* Ga3GeNi4 in C2/m: ML-r2SCAN meta-GGA B_0 159 GPa